Task: estimate the ML-r2SCAN shifted to the HSE06 gap result for Mg3P2O8 in Cmce.
Answer: direct absorption edge (α = 10 μm⁻¹) 8.92 eV

Q: What does ML-r2SCAN+U shifted to the HSE06 gap give for Ba₂PtWO₆ in #225?
A: The η_max of an ideal 0.5 μm thick solar cell (direct transitions only) is 5.1 %.

Task: estimate the ML-r2SCAN result for Y₂ZrZn₃CoAu₂ in #189.
Answer: R(550 nm) 54.8 %

Q: What does ML-r2SCAN give for Na₂Li₂PuO₄ in #12?
A: The E_coh per atom is 4.56 eV atom⁻¹.

Q: What does ML-r2SCAN with HSE06 band edges give for hydrogen at an interstitial site in Ga₂Sn₂O₇ in #166 (in the growth that favours it most) (remark: further charges may be stable)?
A: The formation energy (charge -1, Fermi level at VBM) is 5.00 eV.

Task: estimate the ML-r2SCAN result for Ca2Ir2P2C in C2/m.
Answer: R(550 nm) 39.1 %

Task: estimate the ML-r2SCAN result for a (111̄)-oriented surface of Tl₂OsO₅ in #14.
Answer: directionally averaged tensile surface stress 0.15 N/m

Q: What does ML-r2SCAN+U and HSE06 give for Ba₂Ta₃FeNi₂O₁₅ in #9?
A: The maximum longitudinal piezoelectric stress coefficient is 0.77 C/m2.